ML estimates for real and hypothetical materials (not first-principles results)

ML-DFT-r2SCAN gives orthorhombic Sc$_{2}$FeIrNb$_{4}$ (Amm2) a maximum integrated spin magnetization within an atomic sphere of 1.76 μB. ML-r²SCAN+U+rVV10 predicts that Mn2TiO6 (P-31m) has a maximum integrated spin magnetization within an atomic sphere of 2.65 μB. ML-DFT-r2SCAN gives monoclinic HfSc$_{4}$MnRu$_{2}$ (P2) a maximum integrated spin magnetization within an atomic sphere of 3.78 μB. ML-r²SCAN+U predicts that Zn3Fe2O6 (R-3c) has a maximum integrated spin magnetization within an atomic sphere of 3.95 μB. ML-DFT-r2SCAN gives hexagonal Ta$_{2}$FeCu$_{3}$ (P6$_{3}$/mmc) a maximum integrated spin magnetization within an atomic sphere of 2.72 μB. ML-r²SCAN+U+rVV10 gives NiMn4O8 (C2/m) a maximum integrated spin magnetization within an atomic sphere of 3.53 μB. ML-DFT-r2SCAN predicts that orthorhombic Al$_{6}$IrPt$_{5}$ (Immm) has a maximum integrated spin magnetization within an atomic sphere of 0.36 μB. ML-DFT-r2SCAN predicts that orthorhombic V$_{12}$PoSi$_{3}$ (Pmmm) has a maximum integrated spin magnetization within an atomic sphere of 0.28 μB. ML-DFT-r2SCAN gives orthorhombic VAl$_{2}$Co$_{5}$ (Fmm2) a maximum integrated spin magnetization within an atomic sphere of 1.64 μB. ML-r²SCAN+U gives monoclinic Fe$_{4}$(AsO$_{4}$)$_{3}$(OH)$_{3}$ (C2/c) a maximum integrated spin magnetization within an atomic sphere of 4.04 μB. ML-DFT-r2SCAN predicts that orthorhombic CoIrGa$_{2}$ (Fmmm) has a maximum integrated spin magnetization within an atomic sphere of 1.13 μB. ML-DFT-r2SCAN predicts that hexagonal MnZn$_{12}$CuRu$_{4}$ (P6/mmm) has a maximum integrated spin magnetization within an atomic sphere of 3.62 μB. ML-r²SCAN+U predicts that Co2PdRhO6 (R3) has a maximum integrated spin magnetization within an atomic sphere of 2.42 μB. ML-r²SCAN+U predicts that rhombohedral TiVF$_{7}$ (R$\bar{3}$) has a maximum integrated spin magnetization within an atomic sphere of 1.60 μB. ML-DFT-r2SCAN predicts that orthorhombic CaReAs (Pnma) has a maximum integrated spin magnetization within an atomic sphere of 0.34 μB. ML-DFT-r2SCAN predicts that orthorhombic Ti$_{3}$FeS$_{4}$ (Immm) has a maximum integrated spin magnetization within an atomic sphere of 2.41 μB.